These calculated values have been blurred a little, so none is exact

alpha-Al$_2$O$_3$ (No. 167), (C$_{\mathrm{O}}$ + Si$_{\mathrm{Al}}$) complex / approximate HSE / transition level ε(-1/-3) measured from the VBM: 7.4 eV
zinc-blende BAs (No. 216), migration of the La$_{\mathrm{B}}$–V$_{\mathrm{B}}$ pair, q=-3 / approximate HSE / three-dimensional migration energy: 3.53 eV
zinc-blende AlAs (F-43m), Te on As's site next to Te on As's site / approximate HSE (remark: the host may rearrange around Te_As–Te_As(0)) / transition level ε(+2/0) measured from the VBM: 1.89 eV
m-HfO$_2$, (F$_{\mathrm{O}}$ + Mg$_{\mathrm{Hf}}$) complex / approximate HSE / association energy (isolated defects minus complex) for (F$_{\mathrm{O}}$-Mg$_{\mathrm{Hf}}$)[-1] from F$_{\mathrm{O}}$[+1] + Mg$_{\mathrm{Hf}}$[-2]: 1.07 eV
GaP, B$_{\mathrm{i}}$ migration, q=+1 / approximate r²SCAN / three-dimensional migration energy: 0.85 eV
4H-SiC, (Sc$_{\mathrm{Si}}$ + H$_{\mathrm{i}}$) complex / approximate HSE / association energy (isolated defects minus complex) for (Sc$_{\mathrm{Si}}$-H$_{\mathrm{i}}$)[-2] from Sc$_{\mathrm{Si}}$[-1] + H$_{\mathrm{i}}$[-1]: 0.45 eV
bixbyite Y$_2$O$_3$, (Hf$_{\mathrm{Y}}$ + Hf$_{\mathrm{Y}}$) complex / approximate HSE / association energy (isolated defects minus complex) for (Hf$_{\mathrm{Y}}$-Hf$_{\mathrm{Y}}$)[+1] from Hf$_{\mathrm{Y}}$[0] + Hf$_{\mathrm{Y}}$[+1]: -0.03 eV
GaN, (B$_{\mathrm{Ga}}$ + F$_{\mathrm{N}}$) complex / approximate HSE / association energy (isolated defects minus complex) for neutral defects: 1.27 eV
HfSiO4 (I41/amd), vacancy of O next to a vacancy of Si / approximate HSE (remark: v_O–v_Si(+2) can rearrange into a lower defect; the host may rearrange around v_O–v_Si(+2); v_O–v_Si can rearrange into a lower defect; v_Si(0) can rearrange into a lower defect; v_Si can rearrange into a lower defect) / association energy (isolated defects minus complex) for (V$_{\mathrm{O}}$-V$_{\mathrm{Si}}$)[+2] from V$_{\mathrm{O}}$[+2] + V$_{\mathrm{Si}}$[0]: 3.44 eV
zinc-blende ZnS (No. 216), Al$_{\mathrm{i}}$ migration, q=+1 / approximate r²SCAN / three-dimensional migration energy: 0.76 eV
β-Ga2O3 (C2/m), Ti on Ga's site next to interstitial O / approximate HSE / transition level ε(+1/-1) measured from the VBM: 2.27 eV
Ni, O$_{\mathrm{i}}$ migration / approximate r²SCAN / three-dimensional migration energy: 0.07 eV
diamond-cubic C (No. 227), H$_{\mathrm{i}}$ migration, q=-1 / approximate r²SCAN / three-dimensional migration energy: 2.61 eV
monoclinic ZrO$_2$ (No. 14), (C$_{\mathrm{O}}$ + C$_{\mathrm{O}}$) complex / approximate HSE (remark: a level of C_O–C_O may be missing) / association energy (isolated defects minus complex) for (C$_{\mathrm{O}}$-C$_{\mathrm{O}}$)[+2] from C$_{\mathrm{O}}$[+1] + C$_{\mathrm{O}}$[+1]: 5.97 eV
Si, (S$_{\mathrm{Si}}$ + Si$_{\mathrm{i}}$) complex / approximate HSE (remark: S_Si–Si_i(0) has rearranged away from the named sites) / association energy (isolated defects minus complex) for neutral defects: 4.31 eV
InGaZnO4 (P2/m), interstitial F next to interstitial F, an ordered alloy / approximate HSE (remark: F_i can rearrange into a lower defect) / association energy (isolated defects minus complex) for neutral defects: 2.74 eV
2H-MoS$_2$, (F$_{\mathrm{S}}$ + F$_{\mathrm{S}}$) complex / approximate HSE / transition level ε(0/-1) measured down from the CBM: 0.24 eV
rutile TiO$_2$ (No. 136), migration of the W$_{\mathrm{Ti}}$–V$_{\mathrm{Ti}}$ pair, q=-2 / approximate r²SCAN / migration energy along [0 0 1]: 2.24 eV
wurtzite AlN (P63mc), Ti on Al's site next to Zn on Al's site / approximate HSE / association energy (isolated defects minus complex) for neutral defects: 3.88 eV
low quartz (SiO$_2$), (C$_{\mathrm{O}}$ + H$_{\mathrm{i}}$) complex / approximate HSE / transition level ε(0/-1) measured down from the CBM: 2.77 eV
tetragonal SrTiO$_3$ (No. 140), (V$_{\mathrm{Sr}}$ + V$_{\mathrm{Sr}}$) complex / approximate HSE (remark: sensitive to the host's soft mode; the perfect host can distort, which the reference lacks; v_Sr–v_Sr(-4) may not be converged) / association energy (isolated defects minus complex) for (V$_{\mathrm{Sr}}$-V$_{\mathrm{Sr}}$)[-4] from V$_{\mathrm{Sr}}$[-2] + V$_{\mathrm{Sr}}$[-2]: -0.03 eV
GaAs, (As$_{\mathrm{Ga}}$ + As$_{\mathrm{Ga}}$) complex / approximate HSE / association energy (isolated defects minus complex) for (As$_{\mathrm{Ga}}$-As$_{\mathrm{Ga}}$)[+3] from As$_{\mathrm{Ga}}$[+1] + As$_{\mathrm{Ga}}$[+2]: -0.35 eV
MgO (Fm-3m), Br migration by the interstitial mechanism, rock-salt, charge +1 / approximate r²SCAN (remark: The lowest form's or the saddle's largest moves, in the smaller cell and then in HSE06, add up to over 0.8 Å, so HSE06's value is less sure) / three-dimensional migration energy: 2.23 eV
CaF2 (Fm-3m), vacancy of Ca next to interstitial F / approximate HSE (remark: the host may rearrange around v_Ca–F_i(+2); the host may rearrange around v_Ca–F_i(+1)) / transition level ε(+2/+1) measured down from the CBM: 8.88 eV